Pt3Sn(111)/fluorite-structured SrF2(111) interface by ML-r2SCAN+rVV10 (remark: this method failed a lab check) => work of separation 0.49 J m-2